At the ML-r2SCAN+rVV10 level, N$_{34}$H$_{20}$CaO$_8$ (space group P$\bar{1}$, #2) shows a predicted direct-gap volume deformation potential a$_V$ of 1.01 eV. At the ML-r2SCAN+U level, CrIn$_2$BaF$_8$ (space group P$\bar{4}$2$_1$m, #113) shows a predicted direct-gap volume deformation potential a$_V$ of 0.32 eV. According to ML-DFT (r2SCAN), MgCuLaS$_3$ (space group P2$_1$/m, #11) has a predicted direct-gap volume deformation potential a$_V$ of 0.31 eV. At the ML-DFT (r2SCAN) level, Sr2SeF2 (space group I4/mmm) shows a predicted direct-gap volume deformation potential a$_V$ of -2.95 eV.